Q: What does ML-r²SCAN+rVV10 give for Cu2IBrF2 in Pma2?
A: The highest longitudinal phonon frequency at gamma is 463 cm-1.

Task: estimate the ML-r²SCAN result for La3Y3Ag2Sn2Se14 in P21/m.
Answer: highest longitudinal phonon frequency at gamma 255 cm-1

Q: What does ML-r²SCAN give for trigonal Cl2F19GdNaZr2 in P-3?
A: The highest longitudinal phonon frequency at gamma is 710 cm-1.

Task: estimate the ML-r²SCAN+rVV10 result for triclinic AgSe2Y in P-1.
Answer: highest longitudinal phonon frequency at gamma 232 cm-1

Q: What does ML-r²SCAN+rVV10 give for tetragonal antimony trisulfide in I41md?
A: The highest longitudinal phonon frequency at gamma is 345 cm-1.

Task: estimate the ML-r²SCAN result for cubic BaO4Rh2 in Fd-3m.
Answer: highest longitudinal phonon frequency at gamma 599 cm-1

Task: estimate the ML-r²SCAN+rVV10 result for orthorhombic gold difluoride in Pbcn.
Answer: highest longitudinal phonon frequency at gamma 512 cm-1

Task: estimate the ML-r²SCAN+U result for monoclinic CrO4Zn2 in C2/c.
Answer: highest longitudinal phonon frequency at gamma 718 cm-1

Task: estimate the ML-r²SCAN+rVV10 result for monoclinic BeGe4H6O6 in P21/c.
Answer: highest longitudinal phonon frequency at gamma 2893 cm-1

Task: estimate the ML-r²SCAN+U result for monoclinic Ba3Cl2Mg2Nb4O14 in C2/m.
Answer: highest longitudinal phonon frequency at gamma 942 cm-1

Task: estimate the ML-r²SCAN result for MgPdN2 in I-42d.
Answer: highest longitudinal phonon frequency at gamma 860 cm-1

Task: estimate the ML-r²SCAN result for Na4Al2TaNbO10 in P21.
Answer: highest longitudinal phonon frequency at gamma 972 cm-1